NaBiO2 (P4/nmm)
functional: ML-r2SCAN+rVV10
electron effective mass: 0.28 m_e

NRb4CrF4 (P42/mbc, #135)
functional: ML-r2SCAN+U+rVV10
electron effective mass: 2.11 m_e

AlNbO4 (Pnc2, #30)
functional: ML-DFT-r2SCAN
electron effective mass: 3.1 m_e

NaTl2TiCl6 (P-1, #2)
functional: ML-r2SCAN+U+rVV10
electron effective mass: 4.4 m_e

H11C16N2ClO4 (P1, #1)
functional: ML-r2SCAN+rVV10
electron effective mass: 8.4 m_e

Fe3As6Cl16F8 (C2/c, #15)
functional: ML-r2SCAN+rVV10
electron effective mass: 8.6 m_e

Sr3V2O3S4 (Pccm)
functional: ML-DFT-r2SCAN
electron effective mass: 5.4 m_e

N4H10Cl4HfSe2 (P21)
functional: ML-r2SCAN+rVV10
electron effective mass: 4.2 m_e

InRhS3 (C2/m, #12)
functional: ML-r2SCAN+rVV10
electron effective mass: 0.68 m_e

(NO)2(S2O7) (C2/c, #15)
functional: ML-r2SCAN+rVV10
electron effective mass: 12.7 m_e

Fr2AcUO6 (Fm-3m, #225)
functional: ML-DFT-r2SCAN
electron effective mass: 27.5 m_e

NaFeNpN3 (P-1, #2)
functional: ML-DFT-r2SCAN
electron effective mass: 2.54 m_e